Estimates, from a fitted model

For each compound: ML-estimated energy gap [eV]; ML-estimated Debye temperature [K]; ML-estimated thermal conductivity k [W/(cm K)]; ML-estimated bulk modulus [GPa]
orthorhombic BiGaTb4S9 (Aea2) is 2.07 270 0.0079 68
Hg3Rb2Ge2Se8 is 2.02 140 0.00395 20.0
Ga3AsOF10 is 5.79 320 0.0166 44.1
Sr0.25Cu0.75NbF7 is 3.65 260 0.0131 20.2
Bi5KS8 is 1.03 190 0.0072 37.0
SrHgSe2 is 1.62 180 0.0064 39.6
HoFe0.37Cr0.63O3 is 2.00 480 0.0334 189
Cd3Tl2Se4 is 1.70 150 0.0065 30.2
Bi0.96Sb3.04O4ICl3 is 2.33 190 0.0086 32.1
NaZn0.39Si1.61O4 is 6.33 480 0.0199 58
GdIrS3 is 1.21 300 0.0360 114
CuO3Br is 2.68 250 0.0221 28.4
RbSm0.74Gd0.26S2 is 3.53 250 0.0164 43.7
HgYb2S4 is 2.12 210 0.0157 72
Cd4Tb9RbTe18 is 1.22 160 0.0095 37.8
PbZrSe3 is 0.95 180 0.0087 35.0